Surrogate-model predictions

| formula | functional | remark | work of separation W_sep [J/m2] |
|---|---|---|---|
| Pm-3m BaNbO3 (110)/Pm-3m ScPd3 (100) | ML-estimated r2SCAN+rVV10 | - | 1.72 |
| P6_3mc Ru7B3 (0001)/Fm-3m Co (110) | ML-estimated r2SCAN+rVV10 | - | 4.46 |
| P6_3/mmc Zn (0001)/Pm-3m YPt3 (111) | ML-estimated r2SCAN+rVV10 | - | 2.47 |
| I-4 Ni3P (100)/R-3m CuGaO2 (01-12) | ML-estimated r2SCAN+rVV10 | this method failed a lab check: work of separation | 1.35 |
| Pm-3m MgAu(111) on Pm-3m TmTl(111) | ML-estimated r2SCAN+rVV10 | - | 2.24 |
| Pm-3m CsAu (110)/F-43m CdSe (100) | ML-estimated r2SCAN+rVV10 | - | 0.66 |
| P63/mmc Zr(10-10) on I41/amd TiO2(101) | ML-estimated r2SCAN+rVV10 | this method failed a lab check: work of separation | 2.93 |
| P4/nmm PbClF(001) on Fm-3m MgS(100) | ML-estimated r2SCAN+rVV10 | - | 0.28 |
| Pnma Cr3C (010)/P-3m1 La2O2S (0001) | ML-estimated r2SCAN+rVV10 | this method failed a lab check: work of separation | 2.2 |
| P6_3mc Ru7B3 (0001)/Pm-3m K3OI (100) | ML-estimated r2SCAN+rVV10 | this method failed a lab check: work of separation | 1.81 |
| P-3m1 Ta2C(0001) on C2/m GaTe(20-1) | ML-estimated r2SCAN+rVV10 | this method failed a lab check: work of separation | 1.32 |
| Cmcm ZrSi (010)/Fddd Sc2S3 (001) | ML-estimated r2SCAN+rVV10 | this method failed a lab check: work of separation | 0.89 |
| C2/m Ga4GeO8 (201)/I-42m NiSi3P4 (100) | ML-estimated r2SCAN+rVV10 | - | 0.92 |
| Pnma IrSi(010) on Im-3m V(110) | ML-estimated r2SCAN+rVV10 | - | 4.99 |
| Im-3m Ta (111)/Pm-3m TaIr3 (111) | ML-estimated r2SCAN+rVV10 | - | 4.86 |
| I4_1/amd Sn (110)/P4_2/nmc HfO2 (100) | ML-estimated r2SCAN+rVV10 | this method failed a lab check: work of separation | 0.8 |